{"formula": "NaLiGa4Cu2Te8", "sg": "P1", "xc": "ML-r2SCAN+rVV10", "phonon band center [1/cm]": 138}
{"formula": "Mg2ZnCd3O6", "sg": "I-42d, No. 122", "xc": "ML-r2SCAN+U", "phonon band center [1/cm]": 315}